Machine-learning estimates:

Calculations on a cubic GaAs(111)B/orthorhombic Ca<sub>3</sub>AsN(110) stack, coincidence cell 3 with ML-r2SCAN+rVV10 (remark: this method failed a lab check) yield a work of separation of 1.52 J/m². Calculations on Zn<sub>2</sub>Sm<sub>4</sub>NaO<sub>4</sub>F<sub>9</sub> (Cc, No. 9) with ML-HSE06 (remark: 4f levels left out) yield a predicted band gap of 5.75 eV.